Machine-learning estimates for real and hypothetical materials (not simulated directly):

[ML-r2SCAN meta-GGA] Hf2GeAs (P63/mmc): ε_2^inter(2 eV) = 16.6
[ML-r2SCAN meta-GGA] Y4As3Se (I4/mmm): ε_2^inter(2 eV) = 3.82
[ML-r2SCAN meta-GGA] NbRe2Si (Cmcm): ε_2^inter(2 eV) = 26.6
[ML-r2SCAN meta-GGA] Cu2AuSn4 (Pn-3m): ε_2^inter(2 eV) = 22.1
[ML-r2SCAN+rVV10] Ta9NbAsTe3 (P4mm): ε_2^inter(2 eV) = 20.9
[ML-r2SCAN meta-GGA] Hf2Zr4Al3Ni6 (P4/mbm): ε_2^inter(2 eV) = 24.6
[ML-r2SCAN meta-GGA] CsMo6Se8 (R-3): ε_2^inter(2 eV) = 7.3
[ML-r2SCAN meta-GGA] Ti6AlGe (Pm-3): ε_2^inter(2 eV) = 22.1
[ML-r2SCAN meta-GGA] Ti2Mo5AsN5 (P-1): ε_2^inter(2 eV) = 24.9
[ML-r2SCAN meta-GGA] La2PtRhSn4 (Amm2): ε_2^inter(2 eV) = 15.1
[ML-r2SCAN meta-GGA] LaBaPt2 (Amm2): ε_2^inter(2 eV) = 13.8
[ML-r2SCAN meta-GGA] LaAu2SnAl (P4/nmm): ε_2^inter(2 eV) = 17.8
[ML-r2SCAN meta-GGA] Y3Au4Mg2Si2 (Immm): ε_2^inter(2 eV) = 15.8
[ML-r2SCAN meta-GGA] Ni2BS3 (Cmc21): ε_2^inter(2 eV) = 8.5
[ML-r2SCAN meta-GGA] IrPd4In5 (P4/mmm): ε_2^inter(2 eV) = 7.8
[ML-r2SCAN meta-GGA] CeCr2Al20 (Fd-3m): ε_2^inter(2 eV) = 28.0
[ML-r2SCAN meta-GGA] Sr8In19Pt9Au12 (P-62c): ε_2^inter(2 eV) = 13.6
[ML-r2SCAN meta-GGA] Y2Cu3Al2 (C2/m): ε_2^inter(2 eV) = 14.8
[ML-r2SCAN meta-GGA] ScMnPt2 (P4/mmm): ε_2^inter(2 eV) = 21.6
[ML-r2SCAN meta-GGA] Ca10TaNi18AsP14Ru (P21/m): ε_2^inter(2 eV) = 13.0
[ML-r2SCAN+rVV10] In5Pd3 (I4/mcm): ε_2^inter(2 eV) = 20.5
[ML-r2SCAN+rVV10] K2Sc6Te9 (P63/mcm): ε_2^inter(2 eV) = 3.02
[ML-r2SCAN meta-GGA] Zn2CdFeGe2 (R-3m): ε_2^inter(2 eV) = 29.5
[ML-r2SCAN meta-GGA] NbAu2Zn (P4/mmm): ε_2^inter(2 eV) = 12.2